Estimated by a model fitted to DFT

ML-predicted r2SCAN+rVV10 predicts that the tetragonal HfO2(100)/tetragonal ZrO2(100) interface has an ideal work of separation of 3.61 J/m². ML-predicted r2SCAN+rVV10 predicts that the PdCu3(100)/cubic ZnS(100) interface (remark: this method failed a lab check: work of separation) has an ideal work of separation of 1.64 J/m². ML-predicted r2SCAN+rVV10 predicts that the Ca(111)/BaCO3(100) interface (remark: this method failed a lab check: work of separation) has an ideal work of separation of 0.76 J/m². ML-predicted r2SCAN+rVV10 gives the rhombohedral MoS2(0001)/MgBr2(0001) interface an ideal work of separation of 0.22 J/m². ML-predicted r2SCAN+rVV10 gives Pnma Cr3C2(001) on P-421c Pd4Se(100) an ideal work of separation of 4.43 J/m². ML-predicted r2SCAN+rVV10 predicts that the LuIr2(100)/SnO(001) interface (remark: this method failed a lab check: work of separation) has an ideal work of separation of 1.85 J/m². ML-predicted r2SCAN+rVV10 gives the SrCeN2(10-14)/Sr3P2O8(01-12) interface an ideal work of separation of 1.09 J/m². ML-predicted r2SCAN+rVV10 gives Pnma GaO2H(100) on R-3m Bi2Te2Se(0001) an ideal work of separation of 0.23 J/m². ML-predicted r2SCAN+rVV10 gives the Pd(100)/Pd3Sn(111) interface an ideal work of separation of 3.22 J/m². ML-predicted r2SCAN+rVV10 gives the PtSb(10-10)/FePt(100) interface an ideal work of separation of 2.63 J/m². ML-predicted r2SCAN+rVV10 predicts that the Si2N2O(100)/orthorhombic BiVO4(010) interface has an ideal work of separation of 2.77 J/m². ML-predicted r2SCAN+rVV10 gives the LaScO3(100)/NaBr(110) interface an ideal work of separation of 0.96 J/m².